Machine-learning estimates, not calculations

crystal & method & remark & work of interfacial separation [J/m²] \\
\hline
Nb2Se(001) on top of BaI2(101) & ML-r²SCAN+rVV10 & this method failed a lab check: work of separation & 0.49 \\
F-43m CdSe(110) on I-42d CdSnP2(101) & ML-r²SCAN+rVV10 & - & 0.75 \\
Mo2N(100) on top of LiGa(111) & ML-r²SCAN+rVV10 & - & 1.86 \\
BaGeF6(10-10) on top of MnTe(0001) & ML-r²SCAN+rVV10 & - & 0.44 \\
Pnma CaSnO3(100) on Fm-3m SrF2(110) & ML-r²SCAN+rVV10 & - & 1.01 \\
FeAl3Si2(001) on top of CsF(100) & ML-r²SCAN+rVV10 & this method failed a lab check: work of separation & 0.96 \\
bcc W(110) on top of Ta2Si(211) & ML-r²SCAN+rVV10 & - & 5.59 \\
Nb3Al2C(100) on top of monoclinic BiVO4(010) & ML-r²SCAN+rVV10 & this method failed a lab check: work of separation & 2.41 \\
NiSi(001) on top of PtAl(110) & ML-r²SCAN+rVV10 & - & 3.32 \\
Pm-3n Mo3Ge(100) on Fm-3m Cu(111) & ML-r²SCAN+rVV10 & - & 3.26 \\
RbSmS2(10-14) on top of SrF2(110) & ML-r²SCAN+rVV10 & - & 0.73 \\
AlTi4N3(0001) on top of Ti2InN(0001) & ML-r²SCAN+rVV10 & - & 5.16 \\
HfIr3(111) on top of Pd3B(010) & ML-r²SCAN+rVV10 & - & 3.48 \\
P21/m TaS3(10-2) on P-3m1 Sc2C(0001) & ML-r²SCAN+rVV10 & - & 3.06 \\
I4/mcm Ta5Si3(110) on Pm-3m MgAg(110) & ML-r²SCAN+rVV10 & - & 2.59 \\
NbSb2(10-1) on top of W5Si3(110) & ML-r²SCAN+rVV10 & - & 2.03 \\